Estimates for ideal, clean interfaces

R-3m PdCoO2(0001) on P21/m V2O5(001) by ML-estimated r2SCAN+rVV10 (remark: this method failed a lab check: work of separation) → work of interfacial separation 1.45 J m-2
C15 ZrW2(110)/orthorhombic CaBr2(110) by ML-estimated r2SCAN+rVV10 (remark: this method failed a lab check: work of separation) → work of interfacial separation 0.87 J m-2
rhombohedral MoB2(10-14)/rhombohedral LiRhO2(0001) by ML-estimated r2SCAN+rVV10 (remark: this method failed a lab check: work of separation) → work of interfacial separation 0.84 J m-2
interface between Ni(111) and Ta2O5(110) by ML-estimated r2SCAN+rVV10 (remark: this method failed a lab check: a work of adhesion's change between two substrates) → work of separation (WoS) 1.33 J m-2
Pnma Ir2Si(001) on Fm-3m SrF2(111) by ML-estimated r2SCAN+rVV10 (remark: this method failed a lab check: work of separation) → work of interfacial separation 0.48 J m-2
Fd-3m LuRh2(110) on F-43m YNiSb(110) by ML-estimated r2SCAN+rVV10 (remark: this method failed a lab check: work of separation) → work of interfacial separation 2.85 J m-2
Im-3m W(110) on Fm-3m YB12(110) by ML-estimated r2SCAN+rVV10 → work of interfacial separation 5.23 J m-2
interface between V(110) and Ta-terminated Ta2B(001) by ML-estimated r2SCAN+rVV10 (remark: this method has passed no lab check, and failed one on pairs that react) → work of separation (WoS) 5.01 J m-2
interface between Pd(001) and ZnF2(110) by ML-estimated r2SCAN+rVV10 (remark: this method failed a lab check: a work of adhesion's change between two substrates) → work of separation (WoS) 0.75 J m-2
orthorhombic ZrGe2(010)/PbFCl-type BaHCl(101) by ML-estimated r2SCAN+rVV10 (remark: this method failed a lab check: work of separation) → work of interfacial separation 1 J m-2
hexagonal Pt2Si3(10-10)/tetragonal ZrAl3(001) by ML-estimated r2SCAN+rVV10 → work of interfacial separation 2.58 J m-2
cubic GaSb(110)/rhombohedral NaRhO2(10-14) by ML-estimated r2SCAN+rVV10 → work of interfacial separation 1.23 J m-2
hexagonal Al5C3N(0001)/InSe(0001) [P-6m2] by ML-estimated r2SCAN+rVV10 → work of interfacial separation 0.27 J m-2
P63/mmc Sr(10-11) on Cmcm CrB(111) by ML-estimated r2SCAN+rVV10 → work of interfacial separation 2.42 J m-2
fcc Cu(111)/cubic YMg(100) by ML-estimated r2SCAN+rVV10 → work of interfacial separation 2.72 J m-2
TaN(10-10) [P-6m2]/hexagonal MgB2(10-11) by ML-estimated r2SCAN+rVV10 → work of interfacial separation 2.37 J m-2
A15 Nb3Te(100)/cubic InP(100) by ML-estimated r2SCAN+rVV10 (remark: this method failed a lab check: work of separation) → work of interfacial separation 2.97 J m-2
tetragonal WSi2(001)/rhombohedral RbHoS2(10-11) by ML-estimated r2SCAN+rVV10 (remark: this method failed a lab check: work of separation) → work of interfacial separation 0.77 J m-2
orthorhombic Zr3AlN(001)/fcc Rh(110) by ML-estimated r2SCAN+rVV10 → work of interfacial separation 5.12 J m-2
tetragonal Ti2N(210)/rhombohedral Bi3Se4(0001) by ML-estimated r2SCAN+rVV10 → work of interfacial separation 2.99 J m-2
Pm-3m ErMg(110) on Cc Cu2GeS3(010) by ML-estimated r2SCAN+rVV10 (remark: this method failed a lab check: work of separation) → work of interfacial separation 2.7 J m-2
bcc V(100)/fcc Al(100) by ML-estimated r2SCAN+rVV10 → work of interfacial separation 3.78 J m-2
P-3m1 Sm2O2S(0001) on Fm-3m Rb2O(110) by ML-estimated r2SCAN+rVV10 → work of interfacial separation 0.64 J m-2
interface between CoAl(110) and RuO2(110) by ML-estimated r2SCAN+rVV10 (remark: this method has passed no lab check, and failed one on pairs that react) → work of separation (WoS) 3.07 J m-2